{"formula": "NiTi2O2(AsO4)2", "sg": "P21/c", "case": "absolute temperature 300 K", "xc": "ML-r2SCAN+U", "lattice thermal conductivity κ_l in the absence of isotopic disorder [W/mK]": 5.6}
{"formula": "Tl12Cd4TeO7", "sg": "C2/m", "case": "temperature: 300", "xc": "ML-r2SCAN", "isotopically pure average lattice thermal conductivity at room temperature (r2SCAN, BTE) [W/mK]": 0.56}
{"formula": "La5GeMoO12", "sg": "I-4", "case": "absolute temperature 300 K", "xc": "ML-r2SCAN", "lattice thermal conductivity κ_l in the absence of isotopic disorder [W/mK]": 2.20}
{"formula": "Ra10Ca5As6Se3O3", "sg": "P21", "case": "absolute temperature 300 K", "xc": "ML-r2SCAN+rVV10", "lattice thermal conductivity κ_l in the absence of isotopic disorder [W/mK]": 0.81}
{"formula": "CrOF", "sg": "P42/m", "case": "absolute temperature 300 K", "xc": "ML-r2SCAN+U", "lattice thermal conductivity κ_l in the absence of isotopic disorder [W/mK]": 28.1}
{"formula": "YP3NO11", "sg": "P21", "case": "at 300 K", "xc": "ML-r2SCAN", "lattice thermal conductivity κ_l in the absence of isotopic disorder [W/mK]": 1.20}
{"formula": "GaCuHgGeSe4", "sg": "I-4", "case": "absolute temperature 300 K", "xc": "ML-r2SCAN+rVV10", "lattice thermal conductivity κ_l in the absence of isotopic disorder [W/mK]": 0.90}
{"formula": "Na4Sc3Ge3O12(BH4)", "sg": "P-43n", "case": "at 300 K", "xc": "ML-r2SCAN", "lattice thermal conductivity κ_l in the absence of isotopic disorder [W/mK]": 2.76}
{"formula": "ScSCl", "sg": "P21", "case": "temperature: 300", "xc": "ML-r2SCAN+rVV10", "isotopically pure average lattice thermal conductivity at room temperature (r2SCAN, BTE) [W/mK]": 4.1}
{"formula": "CsNaMgBr2Cl2", "sg": "Pmc21", "case": "temperature: 300", "xc": "ML-r2SCAN", "isotopically pure average lattice thermal conductivity at room temperature (r2SCAN, BTE) [W/mK]": 0.57}
{"formula": "AuBiO3", "sg": "R3c", "xc": "ML-r2SCAN", "isotopically pure average lattice thermal conductivity at room temperature (r2SCAN, BTE) [W/mK]": 2.90}
{"formula": "Cs4Li2Cu2Ge2As2O11", "sg": "P21/m", "case": "at 300 K", "xc": "ML-r2SCAN", "lattice thermal conductivity κ_l in the absence of isotopic disorder [W/mK]": 0.69}